Neural-network predictions (not first-principles results):

| Compound | Space group | Method | Intensity reflection coefficient at 550 nm [%] |
|---|---|---|---|
| Pd<sub>10</sub>Sn<sub>4</sub>CuSc<sub>3</sub> | Cmmm | ML-DFT-r2SCAN | 48.3 |
| SrCuAg4 | Cmcm | ML-DFT-r2SCAN | 75.1 |
| Sc2AgAu | Fm-3m | ML-DFT-r2SCAN | 30.7 |
| iron dihydride | I4/mmm | ML-DFT-r2SCAN | 48.1 |
| La8S3TeO4 | R-3m | ML-r²SCAN+rVV10 | 28.2 |
| Sc<sub>2</sub>RuN<sub>3</sub> | P4/mmm | ML-DFT-r2SCAN | 37.3 |
| SnY<sub>6</sub>Ge<sub>2</sub>S<sub>3</sub> | C2/m | ML-DFT-r2SCAN | 36.0 |
| TaSr<sub>4</sub>Ca<sub>2</sub>Sb<sub>3</sub> | P-4m2 | ML-DFT-r2SCAN | 30.4 |